# Properties predicted by machine learning for known or invented materials (not first-principles results)

We ran ML-DFT-HSE06 on K3BN2 [P21/c] and found that its high-frequency dielectric constant is 2.97.
When Sm2PbO4(CCl2) [P-1] is calculated with ML-r2SCANh, the enthalpy of formation is -2.56 eV/atom.